Approximate values from a learned model for materials that may not exist.

With ML-r2SCAN+rVV10, we obtain for a-In₀.₃₈Sn₀.₀₈Al₀.₀₆Te₀.₄₈ (remark: a learned potential made the glass) a Young's modulus of 30.3 GPa. With ML-r2SCAN+rVV10, we obtain for RbKPdCl₄ [Pmmm] an estimated band gap of 1.72 eV. With ML-r2SCAN meta-GGA, we obtain for ScPtIn₂ (041) [Cmcm] a work function of 3.98 eV. With ML-r2SCAN+rVV10, we obtain for Mg14SnSe8S8 [I4/mmm] a mean lattice thermal conductivity with one isotope of each element at 300 K by the Boltzmann equation in r2SCAN of 4.9 W/(m K). With ML-r2SCAN+U, we obtain for Na₂ZnFeF₇ [Imma] a shear modulus of 32.1 GPa. With ML-r2SCAN+rVV10 with HSE06 band edges, we obtain for P-31c Ti6O(0001) on Fm-3m Br3Sb(110), fit 2 (remark: this method failed a lab check) an electron barrier of 0.70 eV. Calculations on TiS deposited on O-terminated diamond (001) with ML-r2SCAN meta-GGA yield an interface energy of -4.60 J/m². With ML-r2SCAN meta-GGA, we obtain for Sr₂Hf₉Al [Cmmm] an estimated band gap of 0.00 eV. With ML-r2SCAN meta-GGA, we obtain for Mg₅TaRu₆ [Immm] a plasma frequency of 4.78 eV. With ML-r2SCAN+rVV10, we obtain for Zr₂ScCo₆As₆ (112) [I4mm] a surface energy of 1.38 J/m2. Calculations on Nb₅Si₃ deposited on AlN (0001) with ML-r2SCAN meta-GGA yield an interface energy of 2.76 J/m². Calculations on Ta₄VRu₃ [Pmmm] with ML-r2SCAN meta-GGA yield a plasma frequency of 3.77 eV. With ML-r2SCAN+rVV10, we obtain for a-Zr₀.₇₈Ca₀.₁₄P₀.₀₈O₁.₉ (remark: a learned potential made the glass) a density of 4.90 g/cm³. Calculations on Nb3Ni7Ge5 [P-4] with ML-r2SCAN meta-GGA yield a plasma frequency of 1.55 eV. Calculations on Ac₂ScVO₆ [P2₁/c] with ML-r2SCAN+U and HSE06 yield a static dielectric constant of 26.7. Calculations on MgS₂ [P6₃/mmc] with ML-r2SCAN+rVV10 yield a shear modulus of 26.8 GPa. Calculations on a neutral Te vacancy in BiPt3Te2 [Immm] (Te-rich) with ML-r2SCAN+rVV10 yield a formation energy of 1.77 eV. With ML-r2SCAN meta-GGA, we obtain for FrLa(SeO₃)₂ [C2/c] a formation energy of -1.89 eV/atom. Calculations on Zr₄Cr₉In₆Ge₃Se₄₂ [C2/c] with ML-r2SCAN meta-GGA yield an estimated band gap of 0.00 eV. Calculations on Rb(O₂)₂ [Cmce] with ML-r2SCAN meta-GGA yield an estimated band gap of 0.35 eV. With ML-r2SCAN meta-GGA, we obtain for Mg8Zn13Cr3Sn2 [Pm] a formation energy of -0.04 eV/atom. With ML-r2SCAN+rVV10 with HSE06 band edges, we obtain for Pb (111) on top of olivine-type Mg₂SiO₄ (100) an electron barrier of 3.43 eV. Calculations on Sr₆Zn₅Sn [Immm] with ML-r2SCAN meta-GGA yield a plasma frequency of 3.60 eV. With ML-r2SCAN+rVV10, we obtain for Ba₃Al₃Sb₅ [R-3c] (remark: without LO-TO splitting) a highest zone-center phonon of 337 cm-1.